- Rb2CdZn2O4 (C2/m, No. 12), Mg replacing Zn (Mg_Zn): ML-DFT-HSE06 (remark: further charges may be stable) (+/0) CTL above the VBM 0.24 eV
- orthorhombic calcium metastannate, Ag replacing Sn (Ag_Sn): ML-DD-RSH-CAM (remark: further charges may be stable) (+/0) CTL above the VBM 1.59 eV
- Ca6Bi2AsP (P21/c, No. 14), O replacing As (O_As): ML-DFT-HSE06 (remark: further charges may be stable) (+/0) CTL above the VBM 1.38 eV
- trigermanium tetranitride (P63/m, No. 176), C replacing N (C_N): ML-r2SCAN with HSE06 band edges (remark: further charges may be stable) (+/0) CTL above the VBM 1.12 eV
- Ag3GePPbSe6 (Pmn21), N on Se's site: ML-r2SCAN with HSE06 band edges (remark: further charges may be stable) (+/0) CTL above the VBM 0.01 eV
- Sr6SnO8 (Fm-3m, No. 225), As replacing Sn (As_Sn): ML-DD-RSH-CAM (remark: further charges may be stable) (+/0) CTL above the VBM 4.85 eV
- dysprosium oxymolybdate (C2/c, No. 15), In replacing Mo (In_Mo): ML-r2SCAN with HSE06 band edges (remark: further charges may be stable; 4f levels left out) (+/0) CTL above the VBM 0.69 eV
- NbSe2Cl2 (P-1), interstitial Li: ML-DFT-HSE06 (remark: further charges may be stable) (+/0) CTL above the VBM 1.45 eV
- BiZnInS4 (Imma, No. 74), Al replacing Zn (Al_Zn): ML-r2SCAN+rVV10 with HSE06 band edges (remark: further charges may be stable) (+/0) CTL above the VBM 1.38 eV
- Sr3(BS3)P (P63/mmc, No. 194), antisite S on the P sublattice (S_P): ML-DFT-HSE06 (remark: further charges may be stable) (+/0) CTL above the VBM 2.09 eV
- AgZn2AlS4 (I-42m, No. 121), Sb replacing Zn (Sb_Zn): ML-r2SCAN with HSE06 band edges (remark: further charges may be stable) (+/0) CTL above the VBM 2.04 eV
- gittinsite (CaZrSi2O7), La replacing Ca (La_Ca): ML-DFT-HSE06 (remark: further charges may be stable) (+/0) CTL above the VBM 5.37 eV
- SnSe2 (P-3m1), F on Se's site: ML-r2SCAN+rVV10 with HSE06 band edges (remark: further charges may be stable) (+/0) CTL above the VBM 1.26 eV
- Y2BiScS6 (Ibca), interstitial H: ML-r2SCAN+rVV10 with HSE06 band edges (remark: further charges may be stable) (+/0) CTL above the VBM 1.93 eV
- Ca2Ge (Pnma), Mg on Ge's site: ML-DFT-HSE06 (remark: further charges may be stable) (+/0) CTL above the VBM 0.18 eV
- Al2CS (P-4m2, No. 115), H interstitial (H_i): ML-r2SCAN with HSE06 band edges (remark: further charges may be stable) (+/0) CTL above the VBM 1.08 eV